Surrogate-model predictions

Q: What does ML-HSE06 give for interstitial Cl next to interstitial Fe in diamond cubic Si (Fd-3m) (remark: shallow levels aren't counted)?
A: The ε(+1/0) measured down from the conduction band edge is 0.16 eV.

Task: estimate the ML-predicted HSE06 result for the nearest-neighbour configuration of P occupying one O site and the V_O defect in polar orthorhombic HfO2 (remark: shallow levels aren't counted).
Answer: transition level below conduction band (+3/+1) 3.8 eV

Q: What does ML-estimated HSE06 give for Zn substituting for Ga in the first coordination shell of Mo occupying one Ga site in monoclinic Ga2O3 (remark: shallow levels aren't counted)?
A: The energy of the +1/0 transition below the conduction band bottom is 1.7 eV.

Q: What does ML-predicted HSE06 give for a nearest-neighbor pair of a nitrogen interstitial and an indium atom occupying a magnesium site in MgO (Fm-3m) (remark: shallow levels aren't counted)?
A: The +3/+2 level below the conduction band minimum is 5.95 eV.

Task: estimate the ML-HSE06 result for a complex of P on the In sublattice and an interstitial Cl atom at nearest-neighbour separation in zinc-blende InP (remark: shallow levels aren't counted).
Answer: 0/-1 transition level relative to the CBM (downward) 0.12 eV

Task: estimate the estimated HSE06 result for a nearest-neighbor pair of In in place of one Zr atom and F on the O site in monoclinic ZrO2 (remark: shallow levels aren't counted).
Answer: +1/0 level below the conduction band minimum 4.87 eV

Q: What does ML-estimated HSE06 give for the P_O-Be_i pair in corundum (Al2O3) (remark: shallow levels aren't counted)?
A: The +5/+3 level below the conduction band minimum is 6.82 eV.

Q: What does ML-HSE06 give for a single O interstitial with In substituting for C as its nearest neighbour in 4H-SiC (remark: shallow levels aren't counted)?
A: The E_C − ε(+1/0) is 1.77 eV.

Task: estimate the surrogate HSE06 result for the F_O-Co_i pair in orthorhombic Si2N2O (remark: shallow levels aren't counted).
Answer: +3/+2 level below the conduction band minimum 6.34 eV

Task: estimate the ML-predicted HSE06 result for the nearest-neighbour configuration of the Au_Ge substitutional defect and F on the Ge sublattice in germanium (remark: shallow levels aren't counted).
Answer: charge transition level (+1/0) below the conduction band minimum 0.46 eV

Q: What does ML-HSE06 give for the O_Si-C_i complex in quartz (SiO2) (P3221) (remark: shallow levels aren't counted)?
A: The +1/0 transition level relative to the CBM (downward) is 5.06 eV.

Q: What does surrogate HSE06 give for the first-neighbour pair formed by substitutional C on the O site and La at a site normally held by Sn in rutile SnO2 (remark: shallow levels aren't counted)?
A: The transition level below conduction band (+3/+1) is 0.82 eV.

Task: estimate the ML-predicted HSE06 result for Ge on the W sublattice in the first coordination shell of one Li atom in an interstitial position in bulk 2H-WS2 (remark: shallow levels aren't counted).
Answer: energy of the 0/-1 transition below the conduction band bottom 1.39 eV

Task: estimate the ML-HSE06 result for Ti on La's site next to interstitial O in hexagonal La2O3 (remark: shallow levels aren't counted).
Answer: distance of the +2/+1 level below the conduction band 4.61 eV

Q: What does ML-HSE06 give for Ge on the Ti site next to substitutional N on the O sublattice in rutile TiO2 (remark: shallow levels aren't counted)?
A: The +4/-1 transition level relative to the CBM (downward) is 1.78 eV.

Q: What does ML-HSE06 give for the nearest-neighbour configuration of the Se_Te substitutional defect and Co at an interstitial site in zinc-blende CdTe (remark: shallow levels aren't counted)?
A: The E_C − ε(+2/+1) is 1.33 eV.